Estimates, from a fitted model

We take the ML-estimated highest Γ-point phonon frequency of trigonal Mn3Ge2Te6 (P-31c) to be 280 cm⁻¹.
In contrast, cubic Ce0.7Y0.3 (Fm-3m) has an ML-estimated highest optical phonon frequency of 244 cm⁻¹.